Approximate values: calculated results with some random noise added.

Turning to Cd in place of Ga or In at the interface of In0.5Ga0.5As on InP(001) (0.72×10¹⁴ per cm²), the approximate r2SCAN interface segregation energy with respect to a bulk-like site in InP amounts to about -0.21 eV.
Next is In substituting for Ge or Si at the interface of Ge grown on Si0.25Ge0.75(001) (1.59×10¹⁴ per cm²) (remark: the alloy is an ordered stand-in), where approximate HSE06 puts the interface segregation energy with respect to a bulk-like site in Si0.25Ge0.75 at about -0.09 eV.
Evaluating the interface segregation energy with respect to a bulk-like site in Al0.5Ga0.5As for Sc in place of Al or Ga at the interface of Al0.5Ga0.5As on GaAs(001) (1.56×10¹⁴ per cm²) with approximate r2SCAN gives about 0.10 eV.
The entry for Si0.75Ge0.25 on (110) Si with Se substitution for either Ge or Si at the interface (1.19×10¹⁴ per cm²) (remark: the alloy is an ordered stand-in) records the approximate r2SCAN interface segregation energy with respect to a bulk-like site in Si0.75Ge0.25 as 0.01 eV.
For a system consisting of Mn incorporated on Al or Ga sites at the Al0.25Ga0.75As/GaAs(001) heterojunction interface (1.56×10¹⁴ per cm²), the approximate HSE06 interface segregation energy with respect to a bulk-like site in Al0.25Ga0.75As is about -0.1 eV.
Here the interface segregation energy with respect to a bulk-like site in In0.5Ga0.5P for Sc incorporated on Ga or In sites at the In0.5Ga0.5P/GaAs(001) heterojunction interface (1.56×10¹⁴ per cm²) is given by approximate r2SCAN as about 0.13 eV.
If approximate r2SCAN is used for interstitial F at the Al0.25Ga0.75N/GaN(0001) interface (2.85×10¹⁴ per cm²), the resulting interface segregation energy with respect to a bulk-like site in Al0.25Ga0.75N is 0.0 eV.
Approximate r2SCAN | interfacial Na_i in Si0.5Ge0.5/Si(111) (0.65×10¹⁴ per cm²) (remark: the alloy is an ordered stand-in) | energy change on moving the impurity from bulk silicon to the interface | -0.24 eV
Our approximate r2SCAN estimate of the interface segregation energy with respect to a bulk-like site in In0.5Ga0.5P for O incorporated on As or P sites at the In0.5Ga0.5P/GaAs(001) heterojunction interface (0.78×10¹⁴ per cm²) is -0.07 eV.
Property: interface segregation energy with respect to a bulk-like site in Si0.25Ge0.75; system: the H interstitial at the interface between the Ge layer and the underlying Si0.25Ge0.75(001) (1.59×10¹⁴ per cm²) (remark: the alloy is an ordered stand-in); approximate r2SCAN value: about 0.1 eV.
